Read every value below as a machine-learned estimate of what the stated method would give, not as a calculation or measurement. Some random noise has been added.

Note on the nearest-neighbour pair of a single N atom replacing O and C on the O sublattice in zircon, ZrSiO4: complex binding energy (sum of the two neutral formation energies minus that of the neutral pair) with ML-predicted HSE06 is 1.1 eV.
The predicted defect binding energy (pair and separate parts all uncharged, positive means bound) for the nearest-neighbour pair of the Ga monovacancy and Ta substituting for Ga in GaN (P63mc), using ML-predicted HSE06, is about 3.68 eV.
Using ML-predicted HSE06, we find that the pairwise binding energy for the Ni interstitial paired with Se at a site normally held by O at nearest-neighbour distance in LaAlO3 (remark: all defects neutral) is about 0.53 eV.
The neutral binding energy (referenced to the two isolated neutral defects, positive if pairing is favoured) obtained with ML-predicted HSE06 for the nearest-neighbour configuration of the B_i defect and a single S interstitial in zinc-blende CdTe is about 3.1 eV.
The ML-predicted HSE06 result for the pairing energy (isolated neutral defects minus neutral pair, positive if bound) of one Mn atom in an interstitial position next to a single Zr interstitial in ZnS is 2.3 eV.
Turning to Si substituting for S as a nearest neighbour of the P_Mo substitutional defect in MoS2 (P63/mmc) (remark: all defects neutral), the ML-predicted HSE06 pair binding energy amounts to 1.6 eV.
Question: For a complex of Cd substituting for Al and an interstitial Ru atom at nearest-neighbour separation in wurtzite AlN, what is the neutral complex binding energy in ML-predicted HSE06? Answer: 4.7 eV.
Based on ML-predicted HSE06, the binding energy (cost of moving the two defects far apart, all species neutral) for a single Al interstitial taken up by the Ga monovacancy in zinc-blende GaAs is estimated at 4.6 eV.
For reference, the ML-predicted HSE06 neutral-pair binding energy (positive when the pair is more stable than its separate neutral parts) for the first-neighbour pair formed by the Sc_La substitutional defect and the N-on-O substitution in LaAlO3 is 0.12 eV.
Here the binding energy (drop in energy from two distant neutral defects to one neutral pair) for wurtzite BeO in which a vacancy left by a missing O atom has captured the H_i defect is given by ML-predicted HSE06 as 4.1 eV.
ML-predicted HSE06 puts the neutral-state binding energy for a single Sb atom replacing W in the first coordination shell of an interstitial Hf atom in bulk 2H-WSe2 at about 2.3 eV.
Estimated neutral-state binding energy for a pair of adjacent defects in zinc-blende CdTe comprising the Ag_i defect and a single Si atom replacing Te (ML-predicted HSE06): 1.8 eV.
